Rough figures, taken from calculations and perturbed at random

formula & system & method & remark & result \\
\hline
wurtzite AlN & nearest-neighbour pair of substitutional Y on the Al site and substitutional S on the N site & approximate HSE06 & at or just beyond a band edge in HSE06 & transition level above valence band (0/-1) 5.65 eV \\
m-HfO2 & Nb at a Hf site paired with S at an O site & approximate HSE06 & some electrons of Nb_Hf–S_O(-2) may be the host's own; a level of Nb_Hf–S_O may be missing & transition level for -1/-2 relative to the VBM 5.67 eV \\
zircon-type HfSiO4 & P_Si-V_Hf complex & approximate HSE06 & the host may rearrange around P_Si–v_Hf(+2); the host may rearrange around P_Si–v_Hf(+1); P_Si–v_Hf can rearrange into a lower defect & +2/+1 ionization level above the VBM 1.45 eV \\
bixbyite Y2O3 & complex of Zr in place of one Y atom and a Zr_Y substitution & approximate HSE06 & - & ε(+2/0) referenced to the valence band edge 4.98 eV \\